{"formula": "hexagonal ScB2 (10-11) contact to rhombohedral CaPdF6 (01-12)", "xc": "ML-r²SCAN+rVV10 with HSE06 band edges", "remark": "this method failed a lab check", "ΦBp [eV]": 3.41}
{"formula": "cubic YP (100) contact to monoclinic Al2O3 (100)", "xc": "ML-r²SCAN+rVV10 with HSE06 band edges", "remark": "this method failed a lab check", "ΦBp [eV]": 4.25}
{"formula": "hexagonal Zr (0001) contact to cubic NaF (100), lattice match 2", "xc": "ML-r²SCAN+rVV10 with HSE06 band edges", "remark": "this method failed a lab check", "ΦBp [eV]": 7.04}
{"formula": "rhombohedral Sb (0001) contact to orthorhombic GeAsSe (001), lattice match 2", "xc": "ML-r²SCAN+rVV10 with HSE06 band edges", "remark": "this method failed a lab check", "ΦBp [eV]": 1.62}